At the ML-HSE06 hybrid DFT level, CuZn2AlS4 (Pmn21) shows a predicted electronic band gap of 3.24 eV. At the ML-HSE06 hybrid DFT level, rhombohedral Mg$_{4}$ZnSe$_{5}$ (R3m) shows a predicted electronic band gap of 2.97 eV. At the ML-HSE06 hybrid DFT level, SrCoO3 (Cmcm) shows a predicted electronic band gap of 1.44 eV. According to ML-HSE06 hybrid DFT, monoclinic Ni$_{5}$Rh$_{6}$O$_{14}$ (P2$_{1}$) has a predicted electronic band gap of 2.44 eV. At the ML-HSEsol level, tetragonal Tl$_{2}$SeCl$_{4}$ (P4/mmm) shows a predicted electronic band gap of 2.40 eV. At the ML-HSE06 hybrid DFT level, trigonal GeW$_{2}$S$_{6}$ (P$\bar{3}$m1) shows a predicted electronic band gap of 0.33 eV. According to ML-G0W0 with spin-orbit coupling, monoclinic K$_{4}$CdP$_{2}$ (C2) has a predicted electronic band gap of 1.72 eV. At the ML-G0W0 with spin-orbit coupling level, triclinic C$_{9}$H$_{14}$CuF$_{3}$O$_{3}$S (P$\bar{1}$) shows a predicted electronic band gap of 6.04 eV. According to ML-HSE06 hybrid DFT, orthorhombic GeSnSeS$_{3}$ (Pmn2$_{1}$) has a predicted electronic band gap of 1.70 eV. At the ML-HSE06 hybrid DFT level, monoclinic Sc$_{15}$GaSb$_{16}$O$_{64}$ (C2) shows a predicted electronic band gap of 4.58 eV. According to ML-DD-RSH-CAM with spin-orbit coupling, CuCd2AlTe4 (I-4) has a predicted electronic band gap of 1.94 eV. According to ML-HSE06 hybrid DFT, rhombohedral Na$_{2}$CeTl$_{7}$In$_{6}$Br$_{18}$ (R3) has a predicted electronic band gap of 3.13 eV. At the ML-HSE06 hybrid DFT level, monoclinic MgMnAs$_{3}$S$_{6}$ (Pm) shows a predicted electronic band gap of 0.55 eV. According to ML-HSE06 hybrid DFT, triclinic C$_{8}$H$_{7}$CuBrP$_{3}$ (P$\bar{1}$) has a predicted electronic band gap of 3.14 eV. According to ML-HSE06 hybrid DFT, cubic ZnIr$_{2}$Te$_{4}$ (Fd$\bar{3}$m) has a predicted electronic band gap of 0.97 eV. At the ML-HSE06 hybrid DFT level, monoclinic Sr$_{16}$PdSi$_{7}$O$_{32}$ (Cm) shows a predicted electronic band gap of 2.70 eV. According to ML-HSE06 hybrid DFT, monoclinic C$_{22}$H$_{18}$O$_{6}$ (C2) has a predicted electronic band gap of 3.51 eV. According to ML-GW (G₀W₀@r2SCAN), BaCaGa4O8 (Imm2) has a predicted electronic band gap of 5.81 eV. According to ML-HSE06 hybrid DFT, rhombohedral KIn$_{3}$Cr$_{2}$O$_{8}$(OH)$_{6}$ (R$\bar{3}$m) has a predicted electronic band gap of 4.11 eV. At the ML-evGW0 level, monoclinic CsInP$_{2}$O$_{7}$ (P2$_{1}$/c) shows a predicted electronic band gap of 7.99 eV. According to ML-G0W0 with spin-orbit coupling, triclinic CaBiO(PO$_{4}$) (P$\bar{1}$) has a predicted electronic band gap of 5.70 eV. At the ML-HSE06 hybrid DFT level, K2PdI4 (P4/mmm) shows a predicted electronic band gap of 1.87 eV. According to ML-HSE06 hybrid DFT, NaFeP (P4/nmm) has a predicted electronic band gap of 0.60 eV. At the ML-HSE06 hybrid DFT level, monoclinic SrScRhS$_{4}$ (Cc) shows a predicted electronic band gap of 1.94 eV. According to ML-HSE06 hybrid DFT, hexagonal Ta$_{2}$B$_{2}$N (P$\bar{6}$m2) has a predicted electronic band gap of 0.00 eV. At the ML-G0W0 with spin-orbit coupling level, monoclinic Mg$_{4}$Cd$_{4}$Ga$_{2}$Te$_{11}$ (C2/m) shows a predicted electronic band gap of 1.88 eV. At the ML-HSE06 hybrid DFT level, triclinic LiMnSi$_{2}$O$_{6}$ (P$\bar{1}$) shows a predicted electronic band gap of 3.33 eV. According to ML-G0W0 with spin-orbit coupling, AlSeBr (P63mc) has a predicted electronic band gap of 4.73 eV. At the ML-HSE06 hybrid DFT level, orthorhombic LiSb$_{3}$O$_{8}$ (Immm) shows a predicted electronic band gap of 2.70 eV. At the ML-HSE06 hybrid DFT level, tetragonal MgAu$_{2}$SiSe$_{4}$ (I$\bar{4}$) shows a predicted electronic band gap of 0.98 eV. According to ML-HSE06+D3, trigonal Bi$_{4}$SnS$_{7}$ (P$\bar{3}$m1) has a predicted electronic band gap of 0.88 eV. According to ML-HSE06 hybrid DFT, trigonal Mn$_{2}$TiS$_{6}$ (P$\bar{3}$m1) has a predicted electronic band gap of 0.43 eV.